YbSi4As12 (space group Im-3, cubic)
functional: ML-r2SCAN meta-GGA
bulk modulus: 56 GPa

(001) Sn2Gd4O7S3 surface (space group I41/amd, tetragonal)
functional: ML-r2SCAN meta-GGA
surface energy: 0.67 J/m2

Th2Cu (space group I4/mcm)
functional: an ML model of the bands' velocities (r²SCAN, with PBEsol's spin-orbit correction)
plasma energy in r2SCAN: 3.94 eV

non-crystalline La₂O₃-HfO₂-ZrO₂-TeO₂ (molar ratio 35.1:51.4:8.1:5.4)
functional: ML-r²SCAN+rVV10
remark: a learned potential made the glass
formation energy: -3.66 eV/atom